Provenance: each value below was estimated by a machine-learned model emulating the named method, and none was calculated or measured. Some random noise has been added.

For molybdenum at an interstitial site sitting between the YNi film and the Ge(110) surface (remark: an idealized interface), the ML-r²SCAN segregation energy per dopant atom is -3.2 eV.
The short answer is that the ML-r²SCAN minimum segregation energy (interface minus semiconductor interior, at the most favourable site) for one molybdenum atom in an interstitial position at the interface that SiGe(001) forms with a-SrO (remark: an idealized interface; a learned potential made the glass) is -0.3 eV.
[ML-r²SCAN] The interface segregation energy (referenced to the dopant inside the semiconductor, negative if the best interface site attracts it) for substitutional silicon on the Ge site at the buried interface of Zr3Si2 (U3Si2 type)-covered Ge(111) (remark: an idealized interface) is about -0.40 eV.
Property: segregation energy (minimum dopant energy over interface sites minus its energy within the semiconductor); system: interstitial silver at the interface between LaSi and Ge(001) (remark: an idealized interface); ML-r²SCAN value: -2.60 eV.
In the ML-r²SCAN description of the Nb/SiGe(001) heterointerface hosting one aluminum atom in place of a host Si atom (remark: an idealized interface), the interface segregation energy is about -0.61 eV.
For a single molybdenum interstitial in the interfacial region of LaGe/SiGe(110) (remark: an idealized interface), the segregation energy (final minus initial energy as the dopant leaves the semiconductor interior for the best interface site) expected from ML-r²SCAN is about -1.4 eV.
As for gallium on the Si sublattice at the junction of a-Hf0.9Si0.1O1.45N0.36 and SiGe(001) (remark: an idealized interface; a learned potential made the glass), the interface segregation energy (lowest-energy interface site minus semiconductor bulk site) with ML-r²SCAN comes out at 0.1 eV.
Checked the ML-r²SCAN segregation energy (dopant energy at the best interface site minus that inside the semiconductor) for sulfur occupying one Si site placed at the Hf5Ge3 (Mn5Si3 type)-on-Si(001) interface (remark: an idealized interface) and got about -2.7 eV.
The short answer is that the ML-r²SCAN interface segregation energy (referenced to the dopant inside the semiconductor, negative if the best interface site attracts it) for TiCr2 on Si(111) with the beryllium-on-Si substitution at the interface (remark: an idealized interface) is -1.92 eV.
Note that the ML-r²SCAN segregation energy (energy change on moving the dopant from inside the semiconductor to its most stable interface site) for substitutional bismuth at the interface of Si(001) with an overlayer of a-HfO2 (remark: an idealized interface; a learned potential made the glass) is -0.4 eV.
Method: ML-r²SCAN; property: solute segregation energy (energy with the dopant at its preferred interface site less that with it in the semiconductor); structure: the Nb_i defect placed at the SrSi-on-SiGe(110) interface (remark: an idealized interface); value: about -2.7 eV.
For the Ga_Ge substitutional defect at the boundary between Ge(110) and a film of Ti3Au (remark: an idealized interface), the interfacial segregation energy at the ML-r²SCAN level of theory is -0.6 eV.
Question: For a substitutional nitrogen atom in the interfacial region of TiAl3 (D022)/Si(111) (remark: an idealized interface), what is the interface segregation energy in ML-r²SCAN? Answer: -2.1 eV.
